crystal & space group & system & functional & ionization energy [eV] \\
\hline
(110)-oriented Rb2Se5 surface & P2_12_12_1 & from the bulk band edges & ML-r²SCAN+rVV10 & 4.41 \\